Estimated by a model fitted to DFT

4H-SiC (P63mc), V_Si vacancy beside a Si_C substitution | estimated HSE06 (remark: shallow levels aren't counted) | transition level above valence band (+3/+2): 0.02 eV